SrMg(SO4)2 (space group P-3); ML-DFT (r2SCAN); effective mass of a hole (m*h): 3.9 m_e
MgTe2Pb3Br2Cl2 (space group P-1); ML-r²SCAN+rVV10; effective mass of a hole (m*h): 0.57 m_e
LaNaPF (space group P4/nmm); ML-DFT (r2SCAN); effective mass of a hole (m*h): 0.78 m_e
Yb2Tm2SiGeTe4S4 (space group P2_1/m); ML-DFT (r2SCAN); effective mass of a hole (m*h): 12.6 m_e
HoBi2AuO6 (space group P2/m); ML-DFT (r2SCAN); effective mass of a hole (m*h): 1.44 m_e
CaRhF6 (space group P312); ML-DFT (r2SCAN); effective mass of a hole (m*h): 18.6 m_e
Sr3Ga2O6 (space group P2_1); ML-r²SCAN+rVV10; effective mass of a hole (m*h): 9.8 m_e
CdGa20P20S (space group P3); ML-r²SCAN+rVV10; effective mass of a hole (m*h): 0.60 m_e
KSrLaBr6 (space group P-1); ML-r²SCAN+rVV10; effective mass of a hole (m*h): 5.5 m_e
Ra2NH (space group R-3m); ML-DFT (r2SCAN); effective mass of a hole (m*h): 1.41 m_e
CsPu2LaO5 (space group Immm); ML-DFT (r2SCAN); effective mass of a hole (m*h): 16.1 m_e
Li2ZnSiTe4 (space group I-4); ML-DFT (r2SCAN); effective mass of a hole (m*h): 0.64 m_e
Ag6Si2O7 (space group P2_1); ML-r²SCAN+U; effective mass of a hole (m*h): 3.9 m_e
La2MnVO6 (space group P21/c); ML-r²SCAN+U; effective mass of a hole (m*h): 2.31 m_e
La2Mg2Te5 (space group R-3m); ML-r²SCAN+rVV10; effective mass of a hole (m*h): 0.87 m_e
CsAgTiF6 (space group P312); ML-DFT (r2SCAN); effective mass of a hole (m*h): 48 m_e
Sr8Mn7O22 (space group Cmce); ML-r²SCAN+U; effective mass of a hole (m*h): 14.0 m_e
SrMo2O4(PO4)2 (space group P2_1/c); ML-DFT (r2SCAN); effective mass of a hole (m*h): 8.9 m_e
KBa3Al5SiO12Te (space group P2); ML-DFT (r2SCAN); effective mass of a hole (m*h): 7.3 m_e
Na3La6InSnS13 (space group R3m); ML-DFT (r2SCAN); effective mass of a hole (m*h): 2.87 m_e
MnCr3(PO4)4 (space group Pm); ML-r²SCAN+U; effective mass of a hole (m*h): 4.4 m_e
KSrCaYTe4 (space group P-1); ML-r²SCAN+rVV10; effective mass of a hole (m*h): 0.61 m_e
NASICON NaTi2(PO4)3; ML-DFT (r2SCAN); effective mass of a hole (m*h): 2.07 m_e
CaMoP2O8 (space group C2/c); ML-r²SCAN+U; effective mass of a hole (m*h): 7.7 m_e